- amorphous Si$_{31.3}$B$_{4.7}$O$_{52.5}$N$_{11.5}$: ML-r2SCAN+rVV10 (remark: a learned potential made the glass) average cation CN 3.8
- amorphous Hf56Ta44 oxide: ML-r2SCAN+rVV10 (remark: a learned potential made the glass) average cation CN 6.2
- amorphous In43Hf39Cu10Y8 oxide: ML-r2SCAN+rVV10 (remark: a learned potential made the glass) average cation CN 5.9
- amorphous Sr$_{40.5}$Al$_{12.1}$O$_{24.6}$N$_{22.7}$: ML-r2SCAN+rVV10 (remark: a learned potential made the glass) average cation CN 5.0
- amorphous Ge$_{21.8}$Hf$_{13.4}$Si$_{3.1}$O$_{32.8}$N$_{29.1}$: ML-r2SCAN+rVV10 (remark: a learned potential made the glass) average cation CN 4.8
- amorphous Sc38Mg24Si21Sr17 oxide: ML-r2SCAN+rVV10 (remark: a learned potential made the glass) average cation CN 5.3
- amorphous Al$_{38.1}$Hf$_{1.6}$O$_{60.3}$: ML-r2SCAN+rVV10 (remark: a learned potential made the glass) average cation CN 4.7
- amorphous Sn$_{17.4}$Hf$_9$In$_{8.3}$O$_{65.3}$: ML-r2SCAN+rVV10 (remark: a learned potential made the glass) average cation CN 6.0